Estimates, from a fitted model

ML-estimated band gap [eV]:
Al5O12Sm3 is 6.03
Cd0.02In0.94Te0.06As0.98 is 0.56
La3.4Nd0.6Ge3S6O6 is 3.51
Al1.33B0.67O3 is 8.15
Er3In3H2O10 is 4.13
ZnN2H6Br1.68I0.32 is 4.51
AlN0.96O0.04 is 6.03
CoBr is 2.18
Nd6Mo9WO39 (space group #15) is 3.44
ZnCuSF is 2.73
Ga2Se1.05Te1.95 is 1.30
EuAl2As2 is 0.76
Sn0.3Ca0.7S is 2.35
EuB(SbO4)2 is 3.00
LiSBiSe is 0.48
AlZnSbSe is 1.76
ScSb2NO5 is 3.22
YbTlS2 is 1.73
Rb3VSe4 is 1.83
Ag2HgGeS4 is 1.82
RbNaAl2Te4 is 2.49
Na4MgSn2Se6 is 1.98
RbHgSb0.4Ho0.6Se3 is 1.93
CuAl0.86In0.14S2 is 3.02